Rough figures, taken from calculations and perturbed at random

Compound	Symmetry	Case	Functional	Remark	Result
4H-SiC	No. 186	vacancy–phosphorus complex (Va_C–P_C)	approximate DFT-HSE06	-	association energy for (P_C–Va_C)′ from P_C• + Va_C′′ (positive = bound) 1.94 eV
monoclinic ZrO2	P21/c	Ge on Zr's site next to N on O's site	approximate DFT-HSE06	the host may rearrange around Ge_Zr–N_O(+7); Ge_Zr–N_O(+7) may not be converged; Ge_Zr–N_O(+5) has rearranged away from the named sites	transition level ε(7+/5+) measured from the VBM 0.26 eV
alpha-Al₂O₃	No. 167	zinc–calcium complex (Zn_Al–Ca_Al)	approximate DFT-HSE06	-	transition level ε(0/-) measured from the VBM 1.56 eV